ML-r2SCAN gives K2LaPuS4 in P-3, #147 a hole mass of 8.0 m_e.